Compound  Symmetry  Case  Functional  Remark  Result
Al-B-Co metallic glass (17 at.% B and 7 at.% Co, balance Al)  -  -  ML-r²SCAN  a learned potential made the glass; the modulus is about 15% above a fully relaxed glass's  elastic modulus 111 GPa
amorphous Al27S40Te33  -  -  ML-r2SCAN with HSE06's shift  a learned potential made the glass; this method failed a lab check  predicted Tauc bandgap Eg 1.02 eV
KTlMn2Cl6  C2/c, monoclinic  -  ML-r2SCAN+U+rVV10  -  average electron effective mass 3.5 m₀
YV2Co2  I4/mmm, tetragonal  -  ML-r²SCAN  -  shear modulus of elasticity 54 GPa
CuZn(110)/B2O3(01−11)  -  -  ML-r2SCAN+rVV10 with HSE06 band edges  -  n-SBH 3.25 eV
amorphous Al76Si19Ti5 oxide  -  -  ML-HSE  a learned potential made the glass  predicted band gap (tail states included) 4.62 eV
Hf3Zn3B5  P63/mmc, hexagonal  Zn_Hf–Hf_Zn double antisite, charge: 0  ML-r²SCAN  -  defect formation energy E_form of a closely spaced antisite pair 3.59 eV
Zr5Pb3–β-Ga2O3(001) interface  -  -  ML-r2SCAN with HSE06 band edges  this method failed a lab check  n-SBH -0.12 eV